Rough figures, taken from calculations and perturbed at random

approximate HSE06 predicts that Hf replacing Al neighboring a missing O atom (Hf_Al–v_O) in rhombohedral perovskite AlLaO3 has a binding energy (positive if they attract) (Hf_Al(+1) + v_O(+2) → Hf_Al–v_O(+3)) of -1.06 eV. approximate HSE06 predicts that Mn replacing Ga neighboring O replacing N (Mn_Ga–O_N) in GaN has a binding energy (positive if they attract) (Mn_Ga(0) + O_N(+1) → Mn_Ga–O_N(+1)) of 0.39 eV. approximate HSE06 gives Zn on Ga's site next to a vacancy of P in zinc-blende GaP in F-43m (remark: v_P can rearrange into a lower defect) a binding energy (positive if they attract) (Zn_Ga(-1) + v_P(+3) → Zn_Ga–v_P(+2)) of 0.98 eV. approximate HSE06 gives a missing As atom neighboring interstitial H (v_As–H_i) in AlAs a binding energy (positive if they attract) (v_As(0) + H_i(-1) → v_As–H_i(-1)) of 1.53 eV. approximate HSE06 gives S on C's site next to a vacancy of C in 4H-SiC in P63mc a binding energy (positive if they attract) (Fermi level at the conduction band's bottom) of 2.34 eV. approximate HSE06 gives C replacing O neighboring N replacing O (C_O–N_O) in baddeleyite-type HfO2 (remark: C_O–N_O(+7) may not be converged; the host may rearrange around C_O(+6); C_O(+6) may not be converged; a level of C_O–N_O may be missing) a binding energy (positive if they attract) (C_O(+6) + N_O(+1) → C_O–N_O(+7)) of 1 eV. approximate HSE06 gives Al replacing Si neighboring interstitial H (Al_Si–H_i) in Si2N2O in Cmc2_1, no. 36 a binding energy (positive if they attract) (between neutral defects) of 4.18 eV. approximate HSE06 predicts that C replacing O neighboring Zr replacing Si (C_O–Zr_Si) in alpha-quartz SiO2 in P3_221, no. 154 (remark: C_O–Zr_Si(+4) has rearranged away from the named sites; C_O–Zr_Si(+4) may not be converged; the host may rearrange around C_O–Zr_Si(+4); a lower state of C_O–Zr_Si(+4) may be missing) has a binding energy (positive if they attract) (C_O(+2) + Zr_Si(0) + 2 h⁺ → C_O–Zr_Si(+4)) of 2.45 eV.